{"formula": "ZrMn4Zn4Al4(110) surface", "sg": "I4/mmm", "xc": "ML-DFT-r2SCAN", "work function [eV]": 4.3}